Crystal, Theory, Schottky barrier Φn [eV]
polar orthorhombic hafnia-type ZrO₂ (110)–CuZn (110) interface, ML-r2SCAN+rVV10 with HSE06 band edges, 2.0
BaSO₄ (100)–NiAl (110) interface, ML-r2SCAN+rVV10 with HSE06 band edges, 3.1
baddeleyite-type HfO₂ (111)–CuPd (110) interface, ML-r2SCAN+rVV10 with HSE06 band edges, 2.2
LiGaO₂ (100)–Nb (110) interface, ML-r2SCAN+rVV10 with HSE06 band edges, 0.9
baddeleyite-type HfO₂ (111)–Fe (110) interface, ML-r2SCAN+rVV10 with HSE06 band edges, 1.7
Pt3Sn(111) on SiC(11−20) (4H structure), ML-r2SCAN+rVV10 with HSE06 band edges, 1.7
corundum-type In₂O₃ (112̄0)–CuZn (110) interface, ML-r2SCAN+rVV10 with HSE06 band edges, -0.4
TiO2-terminated SrTiO₃ (001)–Ta (110) interface, ML-r2SCAN+rVV10 with HSE06 band edges, 0.1
Au(001) on KBr(110) (rock salt structure), ML-r2SCAN+rVV10 with HSE06 band edges, 2.8
Pb(001) on Al2SiO5(101) (andalusite structure), ML-r2SCAN+rVV10 with HSE06 band edges, 2.5
Co(0001) on Sr-ended SrZrO3(010) (orthorhombic perovskite structure), ML-r2SCAN+rVV10 with HSE06 band edges, 1.8
baddeleyite-type HfO₂ (1̄11)–Cu₃Au (111) interface, ML-r2SCAN+rVV10 with HSE06 band edges, 2.1
AlN (112̄0)–Ag (001) interface, ML-r2SCAN+rVV10 with HSE06 band edges, 3.0
TiO2-terminated SrTiO₃ (001)–Nb (110) interface, ML-r2SCAN+rVV10 with HSE06 band edges, 0.1
WO₃ (010)–Au (001) interface, ML-r2SCAN+rVV10 with HSE06 band edges, 0.2
BaWO₄ (101)–Cr (110) interface, ML-r2SCAN+rVV10 with HSE06 band edges, 1.4